Estimates, from a fitted model

# ML-estimated enthalpy of formation ΔH_f [eV/atom]; ML-estimated highest optical phonon frequency [cm⁻¹]
AlPd<sub>7</sub> is -0.32, 253
CaH<sub>2</sub>S<sub>2</sub> is -1.09, 2894
LiGaH4 is -0.14, 1901
In2W is 0.17, 204
KCl0.12Br0.88 [Fm-3m] is -2.06, 141
KAg3S2 is -0.50, 251
SiW is -0.24, 442
Na<sub>2</sub>WSO<sub>7</sub> is -2.03, 1219
Zr<sub>5</sub>AlSi<sub>6</sub>Sn<sub>3</sub>Ir<sub>10</sub> is -0.89, 453
Tb5Ga3 is -0.62, 178
Ni<sub>2</sub>WCl<sub>10</sub> is -1.00, 443
RuO<sub>4</sub> [C2/c] is -0.64, 1005
Ni<sub>3</sub>Fe<sub>2</sub>O<sub>6</sub> is -1.47, 622
CrCo2Si is -0.35, 329
Y5Lu3O12 is -3.93, 624
Sr<sub>4</sub>Cu<sub>3</sub>Sn<sub>2</sub>O<sub>11</sub> is -2.17, 679
KBi is -0.44, 132
BaZrBr<sub>6</sub>O<sub>18</sub> is -0.65, 882
NbAl<sub>1.4</sub>Cu<sub>0.6</sub> is -0.43, 439
LaH1.8O0.1 is -0.86, 1060
Ba<sub>2</sub>CrO<sub>5</sub> is -2.68, 944
Zr0.91Mg0.09O2 [P42/nmc] is -3.74, 716
Cs<sub>2</sub>BeF<sub>4</sub> is -3.32, 725
NiW<sub>6</sub>O<sub>13</sub> is -1.93, 807